Estimates for ideal, clean interfaces

In(001)/Ba$_{3}$GeO(010) was studied in ML-r2SCAN+rVV10 (remark: this method failed a lab check: work of separation), where its work of separation equals 1.03 J/m². NiSb(10$\bar{1}$1)/NiO(100) was studied in ML-r2SCAN+rVV10 (remark: this method failed a lab check: work of separation), where its work of separation equals 1.49 J/m². NbP(001)/KErTe$_{2}$(11$\bar{2}$0) was studied in ML-r2SCAN+rVV10 (remark: this method failed a lab check: work of separation), where its work of separation equals 1.64 J/m². Within ML-r2SCAN+rVV10, RhTe(10$\bar{1}$0)/ZrRh$_{3}$(100) is found to have a work of separation of 2.81 J/m². Within ML-r2SCAN+rVV10, P6422 TaSi2(10-11) on P-3m1 PtTe2(0001) is found to have a work of separation of 1.26 J/m². SrSb$_{2}$O$_{6}$(10$\bar{1}$1)/MgTiO$_{3}$(01$\bar{1}$2) was studied in ML-r2SCAN+rVV10, where its work of separation equals 0.98 J/m². Within ML-r2SCAN+rVV10, HfC(100)/PdCoO$_{2}$(01$\bar{1}$2) is found to have a work of separation of 1.64 J/m². R-3c LaCuO3(01-12) on P63mc MoN(10-10) was studied in ML-r2SCAN+rVV10, where its work of separation equals 4.83 J/m².